Learned estimates of DFT results for real and hypothetical materials (not simulated directly).

ML-r²SCAN gives the LaH2–GaN(10-10) interface an interface energy per unit area of 0.41 J/m2.